Rough figures, taken from calculations and perturbed at random

4H-SiC, P-on-C substitution and an extra F atom between lattice sites side by side by approximate HSE06 (remark: P_C–F_i(+2) is lower with its parts further apart) -> energy of the +2/0 transition above the valence band top -0.3 eV
bulk 2H-WSe2, P replacing a Se atom paired with a V_W vacancy by approximate HSE06 (remark: P_Se–v_W(+1) can rearrange into a lower defect; P_Se–v_W(0) can rearrange into a lower defect; P_Se–v_W can rearrange into a lower defect) -> thermodynamic charge transition level (+1/0) from the valence band 0.36 eV
zinc-blende GaP, substitutional Zn on the Ga site paired with substitutional Zn on the Ga site at nearest-neighbour distance by approximate HSE06 -> transition level above valence band (0/-1) 0.17 eV
quartz (SiO2) in P3221, Al on Si's site by approximate HSE06 -> transition level for +1/0 relative to the VBM 0.18 eV
wurtzite GaN, Li-on-Ga substitution paired with a single Al atom replacing Ga at nearest-neighbour distance by approximate HSE06 -> ε(-1/-2) above the valence band maximum 1.42 eV
monoclinic ZrO2 in P21/c, Ga_Zr substitution paired with N replacing an O atom by approximate HSE06 -> (+2/-2) level measured from the valence band maximum 2.6 eV
wurtzite AlN, S on N's site next to Zn on Al's site by approximate HSE06 -> transition level above valence band (+1/0) 0.15 eV
monoclinic HfO2, one La atom in place of a host Hf atom with a single W atom replacing Hf as its nearest neighbour by approximate HSE06 -> thermodynamic charge transition level (+2/+1) from the valence band 0.6 eV
α-Al2O3, 1NN complex of one F atom in place of a host O atom with substitutional Ti on the Al site by approximate HSE06 -> position of the 0/-2 level above the VBM 7.36 eV
β-Si3N4 in P63/m, Hf-on-Si substitution with the Si-on-N substitution as its nearest neighbour by approximate HSE06 (remark: Hf_Si–Si_N(+4) may not be converged; Hf_Si–Si_N(+3) may not be converged) -> transition level above valence band (+4/+3) 0.75 eV
cubic diamond (C), complex of sulfur replacing a carbon atom and silicon in place of one carbon atom by approximate HSE06 -> ε(+2/+1) above the valence band maximum 1.79 eV
cubic AlAs, V_Al vacancy next to an extra, interstitial H atom by approximate HSE06 (remark: v_Al–H_i can rearrange into a lower defect) -> transition level for -1/-2 relative to the VBM 1.38 eV
β-Ga2O3, missing Ga atom by approximate HSE06 (remark: the host may rearrange around v_Ga(-2); v_Ga can rearrange into a lower defect) -> -2/-3 ionization level above the VBM 1.97 eV
cubic Y2O3 in Ia-3, Hf replacing an Y atom by approximate HSE06 -> transition level above valence band (+1/0) 5.36 eV
diamond-cubic Ge, Al_Ge-Al_Ge pair by approximate HSE06 (remark: Al_Ge–Al_Ge(0) may not be converged) -> thermodynamic 0/-1 level above the valence band -0.16 eV
cuprite Cu2O, nearest-neighbor pair of an extra, interstitial hydrogen atom and substitutional zinc on the copper sublattice by approximate HSE06 -> transition level above valence band (+1/0) 0.45 eV
InGaZnO4 in P2/m, nearest-neighbour pair of a vacancy left by a missing O atom and Zn occupying one Ga site, an ordered alloy by approximate HSE06 -> E(+1/-1) − E_VBM 2.96 eV
litharge-type SnO, vacant Sn site and the In-on-Sn substitution side by side by approximate HSE06 -> ε(-1/-3) above the valence band maximum 0.46 eV
MgO in Fm-3m, Ga_Mg substitution paired with a vacant O site by approximate HSE06 -> ε(0/-1) referenced to the valence band edge 5.95 eV
zinc-blende InP, P on the In sublattice as a nearest neighbour of P at a site normally held by In by approximate HSE06 (remark: at or just beyond a band edge in HSE06) -> +3/+2 charge-state transition energy above the VBM 0.09 eV
rutile TiO2, V_Ti-H_i complex by approximate HSE06 (remark: sensitive to the host's soft mode; the host may rearrange around v_Ti–H_i(+1)) -> thermodynamic charge transition level (+1/-3) from the valence band 0.92 eV
hafnon, HfSiO4, Hf vacancy by approximate HSE06 (remark: the host may rearrange around v_Hf(+1)) -> position of the +1/0 level above the VBM 0.16 eV